Estimated by a model fitted to DFT

Q: What does ML-predicted r²SCAN+rVV10 give for W(100) (Im-3m) with a TiB(001) (Pnma) overlayer?
A: The ideal work of separation is 7.29 J/m^2.

Task: estimate the ML-predicted r²SCAN+rVV10 result for Y(0001) on S-ended Ti2SC(0001) (211 MAX structure) (remark: this method has passed no lab check, and failed one on pairs that react).
Answer: ideal work of separation 3.51 J/m^2

Task: estimate the ML-predicted r²SCAN+rVV10 result for Pt2Si3(0001) (P63/mmc) with an Er(0001) (P63/mmc) overlayer.
Answer: ideal work of separation 3.79 J/m^2

Task: estimate the ML-predicted r²SCAN+rVV10 result for CsCuO(110) (Cmcm) with a CuInO2(01-12) (R-3m) overlayer.
Answer: ideal work of separation 0.5 J/m^2

Task: estimate the ML-predicted r²SCAN+rVV10 result for TaS2(0001) (P63/mmc) with an AcH2(110) (Fm-3m) overlayer.
Answer: ideal work of separation 2.03 J/m^2

Q: What does ML-predicted r²SCAN+rVV10 give for LuS(100) (Fm-3m) with a Ni3Se2(10-11) (R32) overlayer?
A: The ideal work of separation is 1.59 J/m^2.

Task: estimate the ML-predicted r²SCAN+rVV10 result for SnO2(101) (P42/mnm) with a PdCu3(110) (Pm-3m) overlayer (remark: this method failed a lab check: work of separation).
Answer: ideal work of separation 1.89 J/m^2

Task: estimate the ML-predicted r²SCAN+rVV10 result for Fm-3m ThN(100) on R-3 BaSnF6(10-10) (remark: this method failed a lab check: work of separation).
Answer: ideal work of separation 2.54 J/m^2